Machine-learning estimates, not calculations

B2 HoRh(100)/triclinic HfZrO4(101) [baddeleyite (-101)] stack; ML-r2SCAN+rVV10 (remark: this method failed a lab check: work of separation); work of separation 2.2 J/m²
Pa-3 PdSb2(110) on I4/mcm TiSb2(101); ML-r2SCAN+rVV10; work of separation 1.7 J/m²
Immm K2PtS2(001) on I41/a AgTcO4(001); ML-r2SCAN+rVV10; work of separation 0.4 J/m²
Pnma Co2Si(100) on Pnma HfSi(001); ML-r2SCAN+rVV10; work of separation 5 J/m²
hexagonal Nb4AlC3(0001)/bcc Mo(100) stack; ML-r2SCAN+rVV10; work of separation 4.6 J/m²
hexagonal Nb3S4(10-10)/hexagonal BaNiO3(11-20) stack; ML-r2SCAN+rVV10 (remark: this method failed a lab check: work of separation); work of separation 1.3 J/m²
orthorhombic LaRh(010)/rock-salt NiO(100) stack; ML-r2SCAN+rVV10 (remark: this method failed a lab check: work of separation); work of separation 1.2 J/m²
monoclinic Co2Al9(001)/cubic LaMg2(100) stack; ML-r2SCAN+rVV10; work of separation 2.3 J/m²
Fm-3m Rh(111) on P31c Ge3N4(10-10); ML-r2SCAN+rVV10 (remark: this method failed a lab check: work of separation); work of separation 2.4 J/m²
Y(0001)–Li2SiO3(100) (lithium metasilicate structure) interface; ML-r2SCAN+rVV10 (remark: this method failed a lab check: a work of adhesion's change between two substrates); work of separation 0.7 J/m²
Pm-3m MgAu(110) on Ibam SiS2(110); ML-r2SCAN+rVV10 (remark: this method failed a lab check: work of separation); work of separation 0.3 J/m²
C15 YRh2(111)/tetragonal Ba4As2O(101) stack; ML-r2SCAN+rVV10 (remark: this method failed a lab check: work of separation); work of separation 1.7 J/m²
Immm Nb3B4(101) on Pm-3m YbHg(110); ML-r2SCAN+rVV10; work of separation 2.7 J/m²
P63/mmc Zr2InN(10-10) on Pbam Y4C5(010); ML-r2SCAN+rVV10; work of separation 2.1 J/m²
tetragonal BaO2(001)/cubic K2O(111) stack; ML-r2SCAN+rVV10; work of separation 0.4 J/m²
Pm-3m Ba3SnO(100) on P21/m HfTe3(001); ML-r2SCAN+rVV10; work of separation 1.5 J/m²
orthorhombic Ni3B(010)/half-Heusler VFeSb(110) stack; ML-r2SCAN+rVV10 (remark: this method failed a lab check: work of separation); work of separation 4 J/m²
L12 ScRh3(111)/hexagonal YB2(10-11) stack; ML-r2SCAN+rVV10; work of separation 3.6 J/m²
Fm-3m Rh2P(110) on P63/mmc Co(0001); ML-r2SCAN+rVV10; work of separation 3.4 J/m²
tetragonal W5Si3(100)/AuCu3-type TmIn3(110) stack; ML-r2SCAN+rVV10; work of separation 2.5 J/m²
orthorhombic ScGe(010)/cubic CuBr(110) stack; ML-r2SCAN+rVV10 (remark: this method failed a lab check: work of separation); work of separation 1.1 J/m²
Fm-3m Yb(111) on P-3m1 MgO2H2(0001); ML-r2SCAN+rVV10 (remark: this method failed a lab check: work of separation); work of separation 0.5 J/m²
bcc Li(110)/cubic BaZrO3(100) stack; ML-r2SCAN+rVV10 (remark: this method failed a lab check: work of separation); work of separation 1.1 J/m²
fcc Pb(100)/hexagonal Ru2B3(10-11) stack; ML-r2SCAN+rVV10; work of separation 1.8 J/m²
tetragonal MnPd(001)/hexagonal TaB2(10-12) stack; ML-r2SCAN+rVV10; work of separation 4.4 J/m²
trigonal ZrTe2(0001)/orthorhombic AgCuS(001) stack; ML-r2SCAN+rVV10 (remark: this method failed a lab check: work of separation); work of separation 0.5 J/m²
orthorhombic Pb3O4(110)/monoclinic Zn2V2O7(021) stack; ML-r2SCAN+rVV10; work of separation 0.4 J/m²
γ′-Cu3Al(021)/cubic FeRh(110) stack; ML-r2SCAN+rVV10; work of separation 3.4 J/m²
P63/mmc Re(0001) on I4/mcm Ni2B(101); ML-r2SCAN+rVV10; work of separation 5.2 J/m²
L10 MnPt(101)/orthorhombic Y3Ge4(001) stack; ML-r2SCAN+rVV10; work of separation 2.5 J/m²
Fd-3m Ti2C(100) on P6/mmm BaAg5(10-10); ML-r2SCAN+rVV10; work of separation 2 J/m²
orthorhombic Fe3Al2Si4(010)/cubic Ta3Al2C(110) stack; ML-r2SCAN+rVV10; work of separation 3.7 J/m²